Surrogate-model predictions

Q: What does ML-estimated HSE06 give for Nb replacing an Y atom beside Al at an Y site in bixbyite Y2O3 (remark: shallow levels aren't counted)?
A: The E_C − ε(+1/0) is 1.47 eV.

Q: What does ML-estimated HSE06 give for a Na interstitial beside substitutional Al on the In sublattice in bixbyite In2O3 (Ia-3)?
A: The pair binding energy for a Fermi level at the host's own trapped hole's level is -0.08 eV.

Task: estimate the ML-predicted HSE06 result for Be on the Al sublattice immediately neighbouring the O interstitial in α-Al2O3 (remark: shallow levels aren't counted).
Answer: ε(0/-1) referenced to the valence band edge 2.12 eV

Q: What does surrogate HSE06 give for C occupying one O site with substitutional Ca on the Si site as its nearest neighbour in α-quartz SiO2 (remark: shallow levels aren't counted)?
A: The E(0/-1) − E_VBM is 4.6 eV.

Q: What does ML-estimated HSE06 give for the Zr-on-La substitution and a single Mn atom replacing La side by side in hexagonal La2O3?
A: The binding energy with the Fermi level at mid-gap is 0.35 eV.

Q: What does ML-predicted HSE06 give for the Fe_Ga substitutional defect with the Mg_Ga substitutional defect as its nearest neighbour in zinc-blende GaP (remark: shallow levels aren't counted)?
A: The -1/-2 thermodynamic level (from VBM) is 1.24 eV.

Task: estimate the surrogate HSE06 result for S on O's site next to interstitial F in wurtzite ZnO.
Answer: charge-neutral pair binding energy 0.41 eV

Q: What does estimated HSE06 give for the first-neighbour pair formed by a single W atom replacing Zr and a single Mg atom replacing Si in zircon, ZrSiO4 (remark: shallow levels aren't counted)?
A: The +1/0 thermodynamic level below the CBM is 5.61 eV.